Crystal; Symmetry; Method; Result
orthorhombic AgRhS4Si; Imma, No. 74; ML-DFT (r2SCAN); A^U 0.52
orthorhombic Ga6Ge4In2IrSm2; Pmm2, No. 25; ML-DFT (r2SCAN); largest intraband plasma frequency 4.39 eV
orthorhombic BeCrRbS3; Cmcm, No. 63; ML-DFT (r2SCAN); T_MFA 160 K
Mo2N(001) [I41/amd] deposited on CuMnAs(100) [P4/nmm]; -; ML-r2SCAN+rVV10; work function of Mo2N minus that of CuMnAs -0.60 eV
rhombohedral CrGeS3; R-3, No. 148; ML-r2SCAN+rVV10; electron effective mass in the ab plane 0.89 m0
triclinic BS3SbSe; P-1, No. 2; ML-r2SCAN shifted to the HSE06 gap + spin-orbit coupling; ideal PCE at 0.5 μm absorber thickness (direct transitions only) 19.8 %
Mg14MnGa; Amm2; ML-DFT (r2SCAN); plasmonic figure of merit −ε′/ε″ at 633 nm 2.02
orthorhombic Ba2InS5Y; Cmc21, No. 36; ML-r2SCAN+rVV10 and r2SCAN; largest longitudinal component of the piezoelectric stress tensor in any direction 0.24 C m⁻²